Properties predicted by machine learning for known or invented materials (not first-principles results).

With ML-r2SCAN+rVV10 with HSE06 band edges, we obtain for cubic GaAs(100) on top of perovskite KMgH₃(110) a valence band offset E_v(GaAs) − E_v(KMgH₃) of 2.4 eV.
With ML-r2SCAN+rVV10 with HSE06 band edges, we obtain for an In(101)/LaScO₃(010) stack an electron barrier height of 2.5 eV.
With ML-r2SCAN+rVV10 with HSE06 band edges, we obtain for Fm-3m TiC(100) on P4/nmm CaHI(001) (remark: this method failed a lab check) an electron barrier height of 1.6 eV.
Calculations on TiIr(010) (Cmcm) with ML-RPBE yield an E_ad of N using RPBE of -0.8 eV.
With ML-r2SCAN+rVV10, we obtain for C₈H₆AgNO₂ (P2₁/c) an E_form of -0.2 eV/atom.
Calculations on Th₂Ir₂Si(201) (P4/mbm) with ML-r²SCAN yield an E_vac − E_F of 3.3 eV.
With ML-r²SCAN, we obtain for a neutral K monovacancy (VK) in KC₄ (Pmma) (potassium chemical potential at its upper limit) a defect formation enthalpy ΔH_f of 1.0 eV.
Calculations on ML BiOCl/Sb(011̄2) with ML-r2SCAN+rVV10 with HSE06 band edges (remark: this method failed a lab check) yield an electron barrier height of -0.2 eV.
Calculations on tetragonal Ga₂AsP(001) [zincblende (100)] on top of trigonal SrZn₂P₂(0001) with ML-r2SCAN+rVV10 with HSE06 band edges yield a valence band offset E_v(Ga₂AsP) − E_v(SrZn₂P₂) of 0.0 eV.
With ML-r2SCAN+rVV10 with HSE06 band edges, we obtain for R-3m RbPrSe2(10-14) on Pmn21 Te2SO7(010) (remark: 4f levels left out) a valence band offset E_v(RbPrSe₂) − E_v(Te₂SO₇) of 4.2 eV.
Calculations on O interstitial migration in YVO₄ (I4₁/a) (path: the easiest) with ML-HSE06 on a learned potential's paths yield an E_m of 0.8 eV.
Calculations on Mg16B144PN15 (R3m) with ML-r²SCAN yield an optical permittivity ε_opt of 7.3.